ML-DFT (r2SCAN) predicts that monoclinic ScOsO₄ (C2/m, no. 12) has a magnetisation of 0.000 T.